Machine-learning estimates, not calculations

estimated r²SCAN+rVV10 run on Cmcm NiB(010) on R-3m KHoS2(10-14) (remark: this method failed a lab check: work of separation) finished: work of separation = 1.02 J/m²
estimated r²SCAN+rVV10 run on I41/a BaAu2O4(100) on Pna21 MgGeN2(100) finished: work of separation = 2.1 J/m²
estimated r²SCAN+rVV10 run on Im-3m Fe(100) on Fd-3m LaPt2(110) finished: work of separation = 2.6 J/m²
estimated r²SCAN+rVV10 run on Sb(01-15) (R-3m) deposited on Bi(01-12) (R-3m) finished: work of separation = 0.62 J/m²